Output of a DFT surrogate for possibly hypothetical materials (not calculations)

* C6H2ZnO4S (Pbcm): ML-r2SCAN+rVV10 predicted least direct gap slope with log volume 2.0 eV
* NaCr2BiO8 (I-4m2): ML-r2SCAN density 4.8 g/cm³